Estimated by a model fitted to DFT

Task: estimate the estimated HSE06 result for a defect pair of a lutetium-for-silicon substitution and a vanadium interstitial in HfSiO4 (space group I41/amd) (remark: shallow levels aren't counted).
Answer: transition level above valence band (+2/+1) 2.89 eV

Task: estimate the estimated HSE06 result for Mn_{In}–Se_{P} in zinc-blende InP (space group F-43m) (remark: shallow levels aren't counted).
Answer: transition level above valence band (+1/0) 0.14 eV

Task: estimate the estimated HSE06 result for Mg_{Al}–Cu_{i} in rhombohedral LaAlO3.
Answer: binding energy (positive if they attract) (Mg_Al(-1) + Cu_i(-1) → Mg_Al–Cu_i(-2)) 0.18 eV

Q: What does ML-predicted HSE06 give for Si_{Mo}–Cu_{i} in molybdenite (MoS2) (space group P63/mmc)?
A: The binding energy (positive if they attract) (between neutral defects) is 1.75 eV.

Task: estimate the ML-estimated HSE06 result for K_{Al}–K_{i} in w-AlN.
Answer: binding energy (positive if they attract) (K_Al(0) + K_i(+1) → K_Al–K_i(+1)) 0.77 eV

Q: What does ML-predicted HSE06 give for Fe_{Zr}–Ge_{Zr} in monoclinic ZrO2?
A: The binding energy (positive if they attract) (Fe_Zr(-2) + Ge_Zr(0) → Fe_Zr–Ge_Zr(-2)) is 0.23 eV.

Q: What does ML-predicted HSE06 give for Ge_{Ga}–H_{i} in InGaZnO4 (space group P2/m) (ordered alloy phase)?
A: The binding energy (positive if they attract) (Ge_Ga(+1) + H_i(+1) → Ge_Ga–H_i(+2)) is -0.33 eV.

Task: estimate the surrogate r2SCAN result for Pd migration by the interstitial mechanism in ZnO (space group P63mc) (wurtzite, charge +2).
Answer: migration barrier 1.12 eV

Q: What does surrogate r2SCAN give for carbon-vacancy-assisted migration of carbon-site indium in 4H-SiC (charge state -2)?
A: The migration barrier is 4.73 eV.

Q: What does ML-HSE06 give for Sc_{Si}–Zr_{Si} in β-Si3N4?
A: The binding energy (positive if they attract) (between neutral defects) is 0.15 eV.

Q: What does ML-predicted HSE06 give for Be_{In}–Y_{In} in bixbyite In2O3 (remark: shallow levels aren't counted)?
A: The transition level above valence band (0/-1) is 1.24 eV.

Task: estimate the estimated HSE06 result for Fe on Si's site next to interstitial Si in diamond cubic Si (space group Fd-3m) (remark: shallow levels aren't counted).
Answer: transition level above valence band (+2/0) 0.49 eV